Task: estimate the ML-r²SCAN+rVV10 result for a half-Heusler YNiSb(110)/hexagonal CdSe(0001)B junction, fit 2.
Answer: smallest cross-interface atomic separation 2.48 Å

Task: estimate the ML-r²SCAN+rVV10 result for a hexagonal K<sub>3</sub>P(0001)/SnSe(100) [Pnma] junction, fit 2.
Answer: smallest cross-interface atomic separation 2.70 Å

Q: What does ML-r²SCAN+rVV10 give for a delafossite PtCoO<sub>2</sub>(0001)/cubic Si(110) junction, fit 4?
A: The smallest cross-interface atomic separation is 2.24 Å.

Task: estimate the ML-r²SCAN+rVV10 result for a cubic RbAu(110)/rhombohedral KNdTe<sub>2</sub>(0001) junction, fit 2.
Answer: smallest cross-interface atomic separation 3.15 Å

Task: estimate the ML-r²SCAN+rVV10 result for an orthorhombic SrSn(111)/MgCu2-type ScNi<sub>2</sub>(111) junction.
Answer: smallest cross-interface atomic separation 2.55 Å

Task: estimate the ML-r²SCAN+rVV10 result for a hexagonal MoC(10-11)/β-TeO<sub>3</sub>(12-32) junction.
Answer: smallest cross-interface atomic separation 1.76 Å

Q: What does ML-r²SCAN+rVV10 give for a cubic TiCoSb(100)/tetragonal MnGa(110) junction, fit 3?
A: The smallest cross-interface atomic separation is 2.39 Å.

Q: What does ML-r²SCAN+rVV10 give for a cubic RbF(100)/orthorhombic antiperovskite Ba<sub>3</sub>GeO(010) junction?
A: The smallest cross-interface atomic separation is 2.58 Å.